Estimates for ideal, clean interfaces

Pm-3n V3Sb(110) on F-43m BeTe(110)
functional: ML-predicted r2SCAN+rVV10
remark: this method failed a lab check: work of separation
interfacial work of separation: 2.9 J/m2